Surrogate-model predictions

When the first-neighbour pair formed by a single In atom replacing Hf and the Ti_Hf substitutional defect in HfO2 (Pca21) is calculated with ML-HSE06, the binding energy of the neutral pair is 0.21 eV.